compound & functional & remark & result \\
\hline
CdS0.3125Se0.6875/In0.0625Al0.9375As0.5625Sb0.4375 on In0.75Al0.25As(110) & ML-HSE06 + spin-orbit coupling & this method failed a lab check & band offset CBM(In0.0625Al0.9375As0.5625Sb0.4375) − CBM(CdS0.3125Se0.6875) 1.10 eV \\
ZnMgS (Zn content 43.75%)–GaP heterointerface, pseudomorphic on GaAs(001) & ML-HSE06 + spin-orbit coupling & this method failed a lab check & band offset CBM(GaP) − CBM(Zn0.4375Mg0.5625S) -0.34 eV \\
SiGe (Ge content 81.25%)–SiGe (Ge content 78.125%) heterointerface, pseudomorphic on Si(001) & ML-HSE06 + spin-orbit coupling & this method failed a lab check & band offset CBM(Si0.21875Ge0.78125) − CBM(Si0.1875Ge0.8125) -0.01 eV \\
InGaSb (In content 18.75%)–InAlSb (In content 37.5%) heterointerface, pseudomorphic on In0.4375Ga0.5625As(001) & ML-HSE06 + spin-orbit coupling & this method failed a lab check & band offset CBM(In0.375Al0.625Sb) − CBM(In0.1875Ga0.8125Sb) 0.04 eV \\
ZnCdS (Zn content 43.75%)–SiGe (Ge content 90.625%) heterointerface, pseudomorphic on In0.625Ga0.375P(001) & ML-HSE06 + spin-orbit coupling & this method failed a lab check & band offset CBM(Si0.09375Ge0.90625) − CBM(Zn0.4375Cd0.5625S) 0.16 eV \\
In0.5Ga0.5As0.9375Sb0.0625–InAlP (In content 68.75%) heterointerface, pseudomorphic on InP(001) & ML-HSE06 + spin-orbit coupling & this method failed a lab check & band offset CBM(In0.6875Al0.3125P) − CBM(In0.5Ga0.5As0.9375Sb0.0625) 0.72 eV \\
Hg0.4375Cd0.5625S/CdS0.6875Se0.3125 on InP(001) & ML-HSE06 + spin-orbit coupling & this method failed a lab check & band offset CBM(CdS0.6875Se0.3125) − CBM(Hg0.4375Cd0.5625S) 0.49 eV \\
In0.5Ga0.5P/Hg0.1875Zn0.8125S0.6875Se0.125Te0.1875 on GaAs(001) & ML-HSE06 + spin-orbit coupling & this method failed a lab check & band offset CBM(Hg0.1875Zn0.8125S0.6875Se0.125Te0.1875) − CBM(In0.5Ga0.5P) -0.33 eV \\